Mg-Al-Bi compound Mg₁₄AlBi (Amm2), neutral V_Al, Al-rich chemical potentials / ML-r²SCAN / defect formation enthalpy ΔHf 0.57 eV
LuS (100) [Fm-3m]/PbZrO₃ (011) [Pbam] interface / ML-r²SCAN+rVV10 (remark: this method failed a lab check) / ideal work of separation (W_sep) 1.69 J/m²
calcium magnesium zinc oxide (CaMg₆ZnO₈) (P4/mmm), (114) surface plane / ML-r²SCAN+rVV10 / surface energy per unit area 1.22 J/m²
Zr₄GaAgAu₆S (R3m) / ML-HSE06 / estimated energy band gap 0.00 eV
La₆Ta₆I₂Cl₄O₂₁ (P2₁), Ta_La, growth conditions giving the lowest defect formation energy / ML-r²SCAN with HSE06 band edges (remark: further charges may be stable) / ΔHf (EF = E_VBM + Eg/2) 1.94 eV
SrLa₅Sn₂IO₁₂ (P2₁) / ML-r²SCAN, quasi-harmonic to first order / mean linear thermal expansion coefficient at room temperature from r2SCAN 9.7 ppm/K
Cu₃Au (111)/ML MoS₂ / ML-r²SCAN+rVV10 / work of adhesion W_adh for rigid separation 0.84 J/m²
La₄BiSb₂As (P2/m) / ML-r²SCAN+rVV10 / estimated energy band gap 0.00 eV
Sr₄AsNTe (Cmcm), As_Te + Te_As antisite pair, charge: 0 / ML-r²SCAN+rVV10 / formation energy of a close antisite pair 0.05 eV
In₀.₉₃₇₅Ga₀.₀₆₂₅As₀.₂₅P₀.₇₅–InAsSb (50% Sb) heterointerface, pseudomorphic on GaSb(001) / ML-HSE06 with spin–orbit coupling (remark: this method failed a lab check) / electron barrier from the first layer into the second layer -0.04 eV
TaS₂/ML h-BN / ML-r²SCAN+rVV10 / work of adhesion W_adh for rigid separation 0.28 J/m²
amorphous As15In7Te45Se33 / ML-r²SCAN with HSE06's shift (remark: a learned potential made the glass; this method failed a lab check) / estimated Tauc bandgap Eg 0.79 eV
CsO (010) [Immm]/Si (111) [Fd-3m] interface, coincidence cell 2 / ML-r²SCAN+rVV10 (remark: this method failed a lab check) / ideal work of separation (W_sep) 1.21 J/m²
2L-OsS₂Cl₂ / ML-r²SCAN+rVV10 (remark: this method failed a lab check) / work of adhesion (Wad) 0.256 J/m²
TiC (100)/ML GaSe / ML-r²SCAN+rVV10 / work of adhesion W_adh for rigid separation 0.40 J/m²
AgCl (Fm-3m), (311) surface, from the bulk band edges / ML-HSE06 / ionization potential (IP) 6.89 eV